Worth remembering: B2H8C16O2F2 has an ML-estimated highest phonon frequency of 3370 cm⁻¹.
The ML-estimated highest zone-center phonon frequency of SrNi6 (room temperature) is 291 cm⁻¹.